Predictions of a model fitted to DFT for known or invented materials.

* K6CaBr8 (R-3): ML-DFT-HSE06 estimated bandgap energy 5.61 eV
* BaCaSn2Te2O12 (P21): ML-DFT-HSE06 estimated bandgap energy 3.69 eV
* CdZr4(PO4)6 (Cm): ML-DFT-HSE06 estimated bandgap energy 6.08 eV
* ordered GeTe0.5S0.5 (R3m): ML-DFT-HSE06 estimated bandgap energy 0.51 eV
* Y3Ga5ZrO14 (P-1): ML-DFT-HSE06 estimated bandgap energy 5.27 eV
* Ga3ScO6 (R-3): ML-DFT-HSE06 estimated bandgap energy 5.26 eV
* Au2NiCl6 (P21/c): ML-DFT-HSE06 estimated bandgap energy 1.71 eV
* SbInSnSe4 (I-4): ML-GW (G0W0 from r2SCAN) estimated bandgap energy 1.71 eV
* CrH2C10O4F12 (P-1): ML-DFT-HSE06 estimated bandgap energy 3.69 eV
* HfTe4 (P4/mcc): ML-DFT-HSE06 estimated bandgap energy 0.00 eV
* Ca2CdSe2S (Cmc21): ML-HSE06+D3 estimated bandgap energy 3.24 eV
* SrMnHfN3 (P21/m): ML-DFT-HSE06 estimated bandgap energy 1.24 eV